Output of a DFT surrogate for materials that may not exist.

Task: estimate the ML-r2SCAN with HSE06 band edges result for the Nb3Ga2–InP(100) interface (remark: this method failed a lab check).
Answer: electron barrier 0.36 eV

Q: What does ML-r2SCAN with HSE06 band edges give for the TiGa3–6H-SiC(0001) interface (remark: this method failed a lab check)?
A: The electron barrier is 0.97 eV.

Task: estimate the ML-r2SCAN with HSE06 band edges result for the TiS–Ge(110) interface (remark: this method failed a lab check).
Answer: electron barrier 0.57 eV

Q: What does ML-r2SCAN with HSE06 band edges give for Hf3Ge2 on Si(110) (remark: this method failed a lab check)?
A: The electron barrier is 0.35 eV.